Source of all values: a machine-learned model estimating the named method's output, not calculations or measurements. Some random noise has been added.

The surrogate HSE functional places the sequential binding energy (energy with which the preformed neutral cluster holds one further neutral interstitial) for the H_i defect held at the vacancy-dopant cluster P4V in silicon-I at about 1.52 eV.
What does surrogate HSE give for the E_b for neutral defects (isolated defects minus complex) of a pair made of interstitial Ni and a Nb dopant on a Ge site in zinc-blende SiGe (ordered mixed crystal)? 2.43 eV.
The surrogate HSE E_b (> 0 is attractive) for neutral pair from neutral constituents for Cu_i–H_Si in Si-I is about 2.9 eV.
For the complex formed by selenium at the oxygen position and vanadium at the gallium position in InGaZnO₄ (P2/m, No. 10, compositionally ordered alloy), the binding energy (positive if they attract) (between neutral defects) expected from surrogate HSE is -0.07 eV.
Surrogate r²SCAN | an interstitial Na atom where TiAl (L10) meets Si(001) (remark: an idealized interface) | segregation energy (negative when the best interface site is more stable than a site inside the semiconductor) | -0.8 eV
Here the association energy (neutral pair from neutral constituents, isolated defects minus complex) for a Li–Pt defect pair (Li_{Ti}–Pt_{Ti}) in rutile (titanium(IV) oxide) is given by surrogate HSE as about 0.6 eV.
If you need the complex binding energy (energy released on pairing) for neutral defects for B incorporated on the Si sublattice adjacent to Ni incorporated on the Si sublattice in zinc-blende SiGe (an ordered alloy), surrogate HSE gives about 0.03 eV.
Modelling an indium atom occupying a germanium lattice site next to a hafnium atom occupying a silicon lattice site in zinc-blende Si0.5Ge0.5 (#216, alloy with ordered site occupancy) with surrogate HSE, one finds that the E_b for neutral pair from neutral constituents (energy released on pairing) is -0.2 eV.
If surrogate HSE is used for an added vanadium atom on top of the layer adjacent to substitutional O on the Se site in 1L-MoSe$_{2}$, the resulting defect-pair binding energy (all species neutral, positive for attraction) is 0.5 eV.
Density functional theory with surrogate r²SCAN puts the segregation energy (best interface site versus semiconductor bulk, negative values favour pile-up) for substitutional Zn on the Ge site at the buried interface of TaPd$_{2}$-covered Ge(110) (remark: an idealized interface) at about -1.58 eV.
For a vacancy of Ge next to Ta on Ge's site in diamond-cubic Ge (Fd-3m), the complex binding energy for neutral defects (isolated defects minus complex) expected from surrogate HSE is about 2.38 eV.
Evaluating the segregation energy (best interface site versus semiconductor bulk, negative values favour pile-up) for an interstitial H atom located at the Ge(110)/TiSi$_{2}$ boundary (remark: an idealized interface) with surrogate r²SCAN gives -1.0 eV.
Within the surrogate r²SCAN approximation, the segregation energy (minimum dopant energy over interface sites minus its energy within the semiconductor) for an interface between PdGa and Si(110) containing the Pd_i defect (remark: an idealized interface) takes the value -1.8 eV.
Modelling Co_i–F_O in rutile stannic oxide with surrogate HSE, one finds that the pairing energy (neutral pair from neutral constituents, > 0 is attractive) is -0.03 eV.
The surrogate HSE number for the binding energy E_b (positive if bound) for neutral pair from neutral constituents of C on O's site next to Pd on Hf's site in HfO2 (Pca21) is 1.9 eV.
Going by surrogate r2SCAN+rVV10, the relaxed interfacial work of separation for a film of Ir(111) on tetragonal zirconia-structured ZrO$_{2}$(101) with S at 6.6 atoms per nm² at the interface (remark: this method failed a lab check: a work of adhesion's change between two substrates) should be 0.4 J/m2.
The short answer is that the surrogate r²SCAN relaxed work of separation (cost per unit area of detaching the film, with the impurity on the more favourable face) for Re(0001) on La$_{2}$SiO$_{5}$($\bar{1}$01) with 8.3e14 N atoms per square centimetre trapped beneath the film (remark: not checked against measurements) is 0.5 J/m2.
For the trap binding energy (last interstitial only, all species neutral, positive if trapped) of the Al3V complex in Ge after capturing an extra Ta atom between lattice sites, surrogate HSE yields about 2.40 eV.
